Machine-learning estimates, not calculations

[surrogate r²SCAN+rVV10] TbAsO4 (100) covered by GeSb2Te4 (0001): work of separation W_sep = 0.3 J/m2
[surrogate r²SCAN+rVV10] BiPO4 (10-10) covered by GaS (0001): work of separation W_sep = 0.1 J/m2
[surrogate r²SCAN+rVV10] Fm-3m Cu(100) on F-43m TaRuSb(110) (remark: this method failed a lab check: work of separation): work of separation W_sep = 3.18 J/m2
[surrogate r²SCAN+rVV10] Fe3Al2Si3 (001) covered by SnSe (100) [Pnma]: work of separation W_sep = 1.55 J/m2